BiGaS3 [Ama2], interchange of one Ga atom and one Bi atom, charge: 0 by ML-r2SCAN+rVV10 → site-exchange energy for two neighboring atoms 1.40 eV
AcZn2VO6 [P-1], interchange of one Ac atom and one Zn atom, charge: 0 by ML-r²SCAN → site-exchange energy for two neighboring atoms 2.27 eV
Na2WTe4O12 [C2/c], interchange of one Na atom and one Te atom, charge: 0 by ML-r²SCAN → site-exchange energy for two neighboring atoms 1.54 eV
TaNb2W2 [Cmcm], Nb and Ta on each other's sites, charge: 0 by ML-r²SCAN → site-exchange energy for two neighboring atoms -0.11 eV
Ra2Sn [Fm-3m], Ra and Sn on each other's sites, charge: 0 by ML-r²SCAN → site-exchange energy for two neighboring atoms 3.56 eV
Sr2RhSn2 [C2/m], interchange of one Sn atom and one Rh atom, charge: 0 by ML-r²SCAN → site-exchange energy for two neighboring atoms 1.39 eV
Mn4AlGeC2 [P2_12_12_1], interchange of one Al atom and one Ge atom, charge: 0 by ML-r²SCAN → site-exchange energy for two neighboring atoms -0.01 eV
BaFeO3 [P-3], interchange of one Fe atom and one Ba atom, charge: 0 by ML-r2SCAN+U → site-exchange energy for two neighboring atoms 5.35 eV
Ag3SbSe4 [Pmn2_1], interchange of one Sb atom and one Se atom, charge: 0 by ML-r²SCAN → site-exchange energy for two neighboring atoms 2.22 eV
Zr4FeAl [P4/mcc], interchange of one Al atom and one Fe atom, charge: 0 by ML-r²SCAN → site-exchange energy for two neighboring atoms 0.21 eV
hexagonal Nb5Ge3, interchange of one Ge atom and one Nb atom, charge: 0 by ML-r²SCAN → site-exchange energy for two neighboring atoms 3.68 eV
ZnGa [P-1], interchange of one Ga atom and one Zn atom, charge: 0 by ML-r²SCAN → site-exchange energy for two neighboring atoms 0.16 eV
Se11Si18As3 [P1], As and Si on each other's sites, charge: 0 by ML-r²SCAN → site-exchange energy for two neighboring atoms 0.16 eV
RuAs2 [Pnnm], interchange of one Ru atom and one As atom, charge: 0 by ML-r²SCAN → site-exchange energy for two neighboring atoms 4.67 eV
La4SbNSe2 [Cmcm], interchange of one Se atom and one Sb atom, charge: 0 by ML-r²SCAN → site-exchange energy for two neighboring atoms 0.37 eV
NaAuGe [Pnma], Au and Ge on each other's sites, charge: 0 by ML-r²SCAN → site-exchange energy for two neighboring atoms 0.53 eV
AgZn2InSe4 [I-42m], In and Zn on each other's sites, charge: 0 by ML-r2SCAN+rVV10 → site-exchange energy for two neighboring atoms 0.14 eV
Cu2SnO5 [P2], interchange of one O atom and one Cu atom, charge: 0 by ML-r²SCAN → site-exchange energy for two neighboring atoms 3.84 eV
BaCu9Au4 [I4/mcm], interchange of one Ba atom and one Au atom, charge: 0 by ML-r²SCAN → site-exchange energy for two neighboring atoms 3.44 eV
SrPd2N2 [I4/mmm], Pd and Sr on each other's sites, charge: 0 by ML-r²SCAN → site-exchange energy for two neighboring atoms 4.55 eV
SrCo(AsO4)2 [C2/m], interchange of one Sr atom and one Co atom, charge: 0 by ML-r2SCAN+U → site-exchange energy for two neighboring atoms 4.39 eV
Zn6Sn3P4O21 [Pnma], interchange of one Sn atom and one Zn atom, charge: 0 by ML-r²SCAN → site-exchange energy for two neighboring atoms 1.38 eV
CaIn2Si2 [I4/mmm], interchange of one In atom and one Si atom, charge: 0 by ML-r²SCAN → site-exchange energy for two neighboring atoms 0.77 eV
NaScTe2 [P63/mmc], Na and Sc on each other's sites, charge: 0 by ML-r2SCAN+rVV10 → site-exchange energy for two neighboring atoms 1.28 eV
Ta3W2Mo [P4/mmm], interchange of one W atom and one Mo atom, charge: 0 by ML-r²SCAN → site-exchange energy for two neighboring atoms -0.10 eV
Mo2SeO3 [P3m1], O and Se on each other's sites, charge: 0 by ML-r2SCAN+rVV10 → site-exchange energy for two neighboring atoms 0.19 eV
Sc2CrNi3 [P6_3/mmc], interchange of one Cr atom and one Ni atom, charge: 0 by ML-r²SCAN → site-exchange energy for two neighboring atoms 0.43 eV
YPd4As2 [Cmmm], interchange of one As atom and one Pd atom, charge: 0 by ML-r²SCAN → site-exchange energy for two neighboring atoms 1.87 eV
Sr3Sc(BO3)3 [P1], Sc and B on each other's sites, charge: 0 by ML-r²SCAN → site-exchange energy for two neighboring atoms 2.32 eV
AlTiNbO6 [I4], Ti and Nb on each other's sites, charge: 0 by ML-r²SCAN → site-exchange energy for two neighboring atoms 0.07 eV
ScBiO4 [C2/c], interchange of one Bi atom and one Sc atom, charge: 0 by ML-r²SCAN → site-exchange energy for two neighboring atoms 1.00 eV
Fe2Si3 [Pbcn], interchange of one Fe atom and one Si atom, charge: 0 by ML-r²SCAN → site-exchange energy for two neighboring atoms 3.50 eV